ML-GGA-PBEsol gives Ti2B3C2 in Cmmm an intrinsic resistivity at 300 K of 15.8 μΩ·cm.
ML-r²SCAN gives Sc6Ga3TeIr2 in P4/mmm a bare plasma frequency ω$_{pl}$ of 3.33 eV.
ML-r²SCAN gives a-B$_{0.59}$Y$_{0.38}$Al$_{0.03}$O$_{1.5}$ (remark: a learned potential made the glass) a low-frequency dielectric constant of 9.8.
ML-r2SCAN with hybrid band edges gives the SiGe–a-BeSiO$_{3}$ interface (remark: a learned potential made the glass; this method failed a lab check) a conduction band offset of BeSiO$_{3}$ with respect to SiGe of 3.47 eV.
ML-r²SCAN gives Zr$_{8}$Zn$_{3}$GaS$_{2}$ (zirconium zinc gallium sulfide) in C2/m a shear elastic modulus of 54 GPa.
ML-r²SCAN predicts that the Ru(P) alloy at 500 K has a ΔG$_{seg}$ (bulk → GB) of -1.42 eV.
ML-r2SCAN+rVV10 with HSE06 band edges predicts that I4/mmm TaNi2(001) on P-3m1 SrMg2N2(10-11) (remark: this method failed a lab check) has an n-type barrier height of 1.34 eV.
ML-r2SCAN+rVV10 with HSE06 band edges gives the R$\bar{3}$m Bi(0001)/R$\bar{3}$ CaPtF$_{6}$(11$\bar{2}$0) interface, lattice match 2 (remark: this method failed a lab check) an n-type barrier height of 0.77 eV.
ML-r²SCAN predicts that an amorphous SiO$_{2}$–HfO$_{2}$ dielectric stack incorporating a layer of Nb–W–O with cation fractions of 75% Nb and 25% W (remark: a learned potential made the glass; this method failed a lab check; the HfO2 is largely crystalline) has a change in threshold voltage of -0.226 V.
ML-HSE gives lanthanum on the arsenic site (La$_{\mathrm{As}}$) in Sr$_{3}$LaAs$_{3}$ (strontium lanthanum arsenide) in P2$_{1}$3 (remark: further charges may be stable) a (+1/0) CTL above the VBM of 0.89 eV.
ML-r2SCAN+rVV10 gives chalcopyrite BeGeP$_{2}$(101) a specific surface energy of 1.38 J m-2.
ML-r²SCAN predicts that the Ag(Ga) alloy at 500 K has a ΔG$_{seg}$ (bulk → GB) of -0.19 eV.